The room-temperature ML-estimated fundamental band gap for BaHf0.67Ti0.33O3 is approximately 3.79 electron volts.

The standard ML-estimated band gap of Cs3Ce2Br9 (cesium cerium bromide) is 4.0 electronvolts.

Figure 3. Structure of Mg2Ga1.8In0.2S5 (magnesium gallium indium sulfide), whose ML-estimated band gap is 3.47 eV.

The ML-estimated band gap of Fe2PdI8 (iron palladium iodide) at room temperature is 2.08 electron-volts.